Estimates for ideal, clean interfaces

Fm-3m Na2S(111) on P63/mmc SrAgP(10-10) was studied in estimated r2SCAN+rVV10, where its ideal work of separation equals 0.54 J m⁻².